Estimates, from a fitted model

Columns: ML-estimated Debye temperature [K]; ML-estimated volume per atom [Å³]; ML-estimated bulk modulus B [GPa]; ML-estimated ΔH_f [eV/at.]; ML-estimated Young's modulus E [gigapascals]
Rh7Fe3C8 is 414 10.41 229 0.12 224
Hf2V3.4Si0.6 is 315 16.46 145 -0.30 172
K2AgBi3S6 is 201 26.3 39.1 -0.63 46.6
Si0.082Al0.082Sn0.832Co3.004 is 348 12.60 172 -0.10 161
tetragonal LaNiSb2 (P4/nmm) is 258 24.1 77 -0.8 97
Gd10AuBi3 is 172 29.7 53 -0.71 66
SnMn3O is 312 13.96 85 -0.71 118
YSnP is 299 23.6 73 -1.1 99